Estimates for ideal, clean interfaces

Within ML-r2SCAN+rVV10, the Au(001)–scheelite-type PbWO4(101) interface (remark: this method failed a lab check: a work of adhesion's change between two substrates) is found to have a work of separation W_sep of 0.54 J m-2.

Within ML-r2SCAN+rVV10, a ScRh3(111)/Cu2SnTe3(121) stack is found to have a work of separation W_sep of 2.64 J m-2.

Within ML-r2SCAN+rVV10, a TiSb2(101)/TiIr3(110) stack is found to have a work of separation W_sep of 3.64 J m-2.

a LaB6(111)/Ni(111) stack was studied in ML-r2SCAN+rVV10, where its work of separation W_sep equals 3.05 J m-2.